Surrogate-model predictions

ML-predicted r2SCAN+rVV10 run on Cu(110) (Fm-3m)/Ru(0001) (P63/mmc) interface finished: work of separation = 3.62 J/m²
ML-predicted r2SCAN+rVV10 run on TiSi2(010) (Fddd)/TlAgTe(001) (Pnma) interface (remark: this method failed a lab check: work of separation) finished: work of separation = 1.43 J/m²
ML-predicted r2SCAN+rVV10 run on SnSe(100) (Pnma)/CaIn2P2(10-12) (P63/mmc) interface finished: work of separation = 0.86 J/m²
ML-predicted r2SCAN+rVV10 run on As2Se3(010) (P21/c)/Te(10-10) (P3121) interface finished: work of separation = 0.32 J/m²